Machine-learning estimates, not calculations

{"compound": "Fm-3m PbSe(111) on P4mm PbTiO3(100)", "method": "surrogate r2SCAN+rVV10", "work of separation [J/m²]": 0.65}